A fitted model's guesses:

Calculations on ZrNbGe₂Sb₂ [Pmm2] with ML-DFT-r2SCAN yield an Im ε_inter at ħω = 5 eV of 16.
Calculations on Rh3SnBi2 [P6/mmm] with ML-r2SCAN+rVV10 yield a worst-axis ρ_0λ of 32 ×10⁻¹⁶ Ω m².